Machine-learning estimates, not calculations

ML-estimated HSE06 gives one Te atom in place of a host C atom and Sb occupying one C site side by side in C (space group Fd-3m) (remark: shallow levels aren't counted) a ε(+3/+1) measured down from the conduction band edge of 3.51 eV.